Approximate values: calculated results with some random noise added.

When a phosphorus–germanium defect pair (P_N–Ge_Ga) in wurtzite gallium nitride is treated with approximate HSE06, the E_bind (Ge_Ga[+] + P_N[0] ⇌ (Ge_Ga-P_N)[+], positive if bound) is about -0.03 eV.
The approximate r2SCAN+rVV10 with HSE06 band edges Schottky barrier Φn for a CoSi2 (110) (Fm-3m) contact on MgF2 (110) (P42/mnm) (remark: this method failed a lab check: a barrier's change between two metals on one substrate) is about 3.2 eV.
Using approximate r2SCAN+rVV10 with HSE06 band edges, we find that the Schottky barrier Φp for a NbSi2 (10-10) (P6222) contact on CdTe (110) (F-43m) (remark: this method failed a lab check: a barrier's change between two metals on one substrate) is about 1.17 eV.
In the case of Al for Si in plane 1 (site 5, with 1 Ti and 4 Si as neighbours) at a contact of amorphous Ti0.50Si0.50 on Si, wide sample 6, the electron barrier height shift from approximate r2SCAN (Ansatz, on VASP's structure) is -0.01 eV.
Q: What is the approximate r2SCAN+rVV10 ideal work of separation for Si (100) (Fd-3m) on HfO2 (001) (P42/nmc)? A: 1.47 J/m².
The Schottky barrier Φn for a Ni2Ge (001) (Pnma) contact on Ba2ZrS4 (001) (I4/mmm) (remark: this method failed a lab check: a barrier's change between two metals on one substrate), according to approximate r2SCAN+rVV10 with HSE06 band edges, is about -0.08 eV.
The approximate r2SCAN+rVV10 ideal work of separation for YGe (111) (Cmcm) on Nb5Se4 (110) (I4/m) is about 1.1 J/m².
